ML-DFT (r2SCAN) predicts that La(SH)2Cl (P21/m) has a DOS effective mass m*_DOS (holes) of 1.6 m0. ML-DFT (r2SCAN) gives monoclinic F₂KNO₇P₂Si₂ (#4) a DOS effective mass m*_DOS (holes) of 10 m0. ML-r²SCAN+rVV10 predicts that rhombohedral GeILaMg (#166) has a DOS effective mass m*_DOS (holes) of 6 m0. ML-r²SCAN+rVV10 predicts that monoclinic BaCl₃H (#14) has a DOS effective mass m*_DOS (holes) of 7 m0.